Source of all values: a machine-learned model estimating the named method's output, not calculations or measurements. Some random noise has been added.

[estimated HSE06] The complex binding energy (sum of the two neutral formation energies minus that of the neutral pair) for a pair of adjacent defects in germanium comprising an extra Al atom between lattice sites and Bi occupying one Ge site is about 0.2 eV.
In this work, the neutral-state binding energy for interstitial Mn in the first coordination shell of O at a site normally held by Si in Si at the estimated HSE06 level is 2.2 eV.
Going by estimated HSE06, the pair dissociation energy (energy needed to split the neutral pair into isolated neutral defects) for the nearest-neighbour configuration of a single Hf interstitial and interstitial N in Si should be 2.68 eV.
Based on estimated HSE06, the pair stabilization energy (energy saved by combining two neutral defects into a neutral complex) for a complex of an interstitial Li atom and Mn on the Ge sublattice at nearest-neighbour separation in germanium is estimated at 1.3 eV.
Question: For a single Cu atom replacing Si and Fe at a site normally held by Ge in adjacent positions in the SiGe, ordered as zinc blende (the real alloy is random) lattice, what is the pairing energy (isolated neutral defects minus neutral pair, positive if bound) in estimated HSE06? Answer: 0.4 eV.
Estimated HSE06 puts the total binding energy (fully separated minus clustered, neutral charge states throughout) for a vacancy decorated with one Sn and two As on adjacent substitutional sites in silicon at about 4.7 eV.
Modelling a pair of adjacent defects in Ge comprising a substitutional C atom and one Cd atom in place of a host Ge atom with estimated HSE06, one finds that the neutral-pair binding energy is 0.47 eV.
The estimated HSE06 functional places the binding energy (separated minus paired, all defects neutral) for SiGe, ordered as zinc blende (the real alloy is random) with the Co interstitial sitting right next to interstitial Ni at 1.04 eV.
As for one Sc atom in an interstitial position and the S_Ge substitutional defect on neighbouring sites in SiGe, the binding energy (cost of moving the two defects far apart, all species neutral) with estimated HSE06 comes out at about 1.60 eV.
Entry for an interstitial F atom added to a single In3V defect in Ge: estimated HSE06 interstitial trapping energy (energy before capture minus energy after, neutral charge states throughout) = 2.05 eV.
